Task: estimate the ML-r²SCAN result for a film of SbRh on a-ZrO2 (remark: a learned potential made the glass; this method failed a lab check).
Answer: WF_eff 4.74 eV

Q: What does ML-r²SCAN give for a film of crystalline BeN on a-HfSiO4, interfacial oxygen 4.5 nm⁻² (remark: a learned potential made the glass; this method failed a lab check)?
A: The WF_eff is 4.75 eV.

Task: estimate the ML-r²SCAN result for crystalline BeNiN2 on amorphous HfO2 (remark: a learned potential made the glass; this method failed a lab check).
Answer: WF_eff 4.23 eV

Q: What does ML-r²SCAN give for crystalline Ti3MoN4 on amorphous ZrO2 with 4.5 O/nm² between them (remark: a learned potential made the glass; this method failed a lab check)?
A: The WF_eff is 4.80 eV.